Estimated by a model fitted to DFT

Calculations on a defect pair of a P dopant on an Al site and a Ca dopant on an Al site in alpha-alumina with ML-predicted HSE06 (remark: shallow levels aren't counted) yield a (+3/+2) thermodynamic transition level above the valence band edge of 0.06 eV. With ML-predicted HSE06, we obtain for interstitial vanadium diffusion in cubic indium phosphide (InP) in F4̄3m (zinc-blende, charge state +3) a migration barrier of 1.49 eV. With estimated r2SCAN, we obtain for Auᵢ diffusion in trigonal silica (SiO₂) in P3₂21 (α-quartz, charge state 0) a migration barrier of 0.3 eV. With surrogate HSE06, we obtain for a defect pair of an interstitial vanadium atom and a Zr dopant on a Ga site in zinc-blende gallium arsenide in F4̄3m (remark: shallow levels aren't counted) a (+3/+2) thermodynamic transition level below the conduction band edge of 1.27 eV. Calculations on a defect pair of an interstitial Cl atom and a vacant Al site in zinc-blende aluminum arsenide in F4̄3m with surrogate HSE06 (remark: shallow levels aren't counted) yield a (+1/0) thermodynamic transition level above the valence band edge of 0.24 eV. With ML-predicted HSE06, we obtain for In on Zr's site next to Zn on Zr's site in monoclinic ZrO2 in P21/c a pair binding energy (positive = bound) for In_{Zr}× + Zn_{Zr}× → (In_{Zr}-Zn_{Zr})× of 0.99 eV. With ML-estimated HSE06, we obtain for Bi on Si's site next to Pd on Si's site in diamond cubic Si in Fd-3m a pair binding energy (positive = bound) for neutral pair from neutral constituents of 0.82 eV. With ML-HSE06, we obtain for Bᵢ diffusion in cubic yttrium oxide (Y₂O₃) in Ia3̄ (bixbyite, charge state +3) a migration barrier of 2.11 eV. Calculations on Beᵢ diffusion in cubic scandium oxide (Sc₂O₃) in Ia3̄ (bixbyite, charge state +2) with ML-predicted HSE06 yield a migration barrier of 1.9 eV. Calculations on a defect pair of an interstitial Be atom and a Mo dopant on a Ti site in antiferrodistortive strontium titanate with ML-predicted HSE06 yield a pair binding energy (positive = bound) for Mo_{Ti}• + Beᵢ•• → (Mo_{Ti}-Beᵢ)••• of -0.12 eV. With surrogate HSE06, we obtain for a defect pair of a Sb dopant on an Al site and a Hf dopant on an Al site in wurtzite aluminum nitride (remark: shallow levels aren't counted) a (+3/+1) thermodynamic transition level above the valence band edge of 2.85 eV. With ML-HSE06, we obtain for a defect pair of a Sn dopant on a Cd site and an Ag dopant on a Cd site in zinc-blende cadmium telluride in F4̄3m a pair binding energy (positive = bound) for Ag_{Cd}′ + Sn_{Cd}× → (Ag_{Cd}-Sn_{Cd})′ of 0.11 eV. Calculations on Pdᵢ diffusion in monoclinic hafnium oxide (HfO₂) in P2₁/c (monoclinic, charge state +4) with ML-predicted r2SCAN yield a migration barrier of 3.56 eV. Calculations on a defect pair of a H dopant on a Si site and a F dopant on a Ge site in zinc-blende Si₀.₅Ge₀.₅ in F4̄3m (alloy in an ordered configuration) with ML-predicted HSE06 (remark: shallow levels aren't counted) yield a (-1/-2) thermodynamic transition level above the valence band edge of 1.09 eV. Calculations on a defect pair of a Mg dopant on a Ge site and a La dopant on a Ge site in alpha-quartz germanium dioxide in P3₁21 with ML-predicted HSE06 (remark: shallow levels aren't counted) yield a (-2/-3) thermodynamic transition level above the valence band edge of 4.3 eV. With ML-predicted r2SCAN, we obtain for Va_{Ti}-mediated Ca_{Ti} diffusion in tetragonal titanium dioxide (TiO₂) in I4₁/amd (anatase, charge state -6) a migration barrier of 2.13 eV.